Estimates, from a fitted model

Columns: ML-estimated thermal conductivity k [W/mK]; ML-estimated formation enthalpy [eV/atom]
Sc0.97Yb0.03BO3 is 19.1 -3.37
Sc3B5O12 [Ia-3d] is 13.2 -3.24
KTlIn2Te4 is 0.478 -0.58
Zr₀.₇₃Ti₀.₂₇CoSb is 11.8 -0.75
Ga₅Cd₂₄ is 56 0.00
AlBAs₂ is 70 -0.27
KMg₂Sb₂ is 2.59 -0.59
CeOSbP2 is 1.91 -1.58
Sr₂EuAs₂ is 2.11 -1.36
Co₁.₉₈Zn₀.₀₂Br₂O [Fddd, No. 70] is 2.60 -0.90
Mg₃.₄₉Y₀.₀₀₉Li₀.₀₀₁Sb₂ [P3̄m1, No. 164] is 1.75 -0.47
La3SiSn is 2.20 -0.79
HfCo₃P₅ is 6.8 -0.73
SiRuSb is 9.6 -0.37
RbAgS is 0.81 -0.79
FeNaSe₂ is 2.85 -0.73
K3Ga4Sb3Te8S4 is 0.65 -0.62
TmVSb is 4.05 -0.72
Li₀.₄₃Ag₀.₅₇InSe₂ is 1.14 -0.68
HoHfGaO5 is 3.59 -3.35
PrOPSe₂ is 1.42 -1.79
CaMg₂Ge₂ is 5.7 -0.48
CsMg₀.₇₄W₁.₂₆O₆ is 1.40 -2.33
AuI3 is 0.71 -0.06